Rough figures, taken from calculations and perturbed at random

approximate HSE06 run on rhombohedral LaAlO3 (R-3c), vacancy of Al next to interstitial H (remark: at or just beyond a band edge in HSE06) finished: transition level above valence band (-2/-4) = 5.42 eV
approximate HSE06 run on wurtzite GaN, manganese–germanium complex (Mn_Ga–Ge_Ga) finished: transition level above valence band (+1/0) = 1.29 eV
approximate HSE06 run on anatase TiO2 (I41/amd, No. 141), yttrium–magnesium complex (Y_Ti–Mg_Ti) (remark: the host may rearrange around Mg_Ti–Y_Ti(0)) finished: transition level above valence band (0/-1) = 1.29 eV
approximate HSE06 run on C (Fd-3m), N on C's site next to interstitial H finished: transition level above valence band (+1/0) = 0.97 eV
approximate HSE06 run on 4H-SiC, nitrogen–nitrogen complex (N_i–N_C) finished: transition level above valence band (+2/+1) = -0.17 eV
approximate HSE06 run on monoclinic HfO2 (P21/c, No. 14), scandium–barium complex (Sc_Hf–Ba_Hf) (remark: the host may rearrange around Ba_Hf–Sc_Hf(-1)) finished: transition level above valence band (-1/-3) = 2.11 eV
approximate HSE06 run on Ge-I, fluorine–vacancy complex (F_i–V_Ge) finished: transition level above valence band (-1/-2) = 0.84 eV
approximate HSE06 run on HfZrO4 (Pc), Al on Zr's site next to C on O's site, an ordered alloy finished: transition level above valence band (0/-3) = 3.64 eV
approximate HSE06 run on beta-Si3N4, hydrogen–hydrogen complex (H_i–H_i) finished: transition level above valence band (0/-2) = 5.34 eV
approximate HSE06 run on α-quartz SiO2, oxygen–carbon complex (O_i–C_Si) (remark: C_Si–O_i(-2) is lower with its parts further apart) finished: transition level above valence band (0/-2) = 4.9 eV
approximate HSE06 run on zincblende InP, zinc–nitrogen complex (Zn_In–N_P) (remark: at or just beyond a band edge in HSE06) finished: transition level above valence band (0/-1) = 0.07 eV
approximate HSE06 run on cubic In2O3, silicon–carbon complex (Si_In–C_O) (remark: the host may rearrange around C_O–Si_In(+7); C_O–Si_In(+7) may not be converged; C_O–Si_In(+5) has rearranged away from the named sites; C_O–Si_In(+5) may not be converged) finished: transition level above valence band (+7/+5) = 0.83 eV
approximate HSE06 run on θ-Al2O3 (C2/m), N on O's site next to a vacancy of Al (remark: N_O–v_Al(-3) may not be converged; N_O–v_Al can rearrange into a lower defect) finished: transition level above valence band (-2/-3) = 3.84 eV
approximate HSE06 run on hexagonal BN, carbon–beryllium complex (C_N–Be_B) finished: transition level above valence band (-1/-2) = 3.81 eV
approximate HSE06 run on wurtzite ZnO (P63mc), Ag on Zn's site next to Cl on O's site finished: transition level above valence band (+1/0) = 1.07 eV
approximate HSE06 run on cubic GaAs, vacancy–beryllium complex (V_Ga–Be_Ga) (remark: Be_Ga–v_Ga can rearrange into a lower defect) finished: transition level above valence band (-2/-3) = 0.65 eV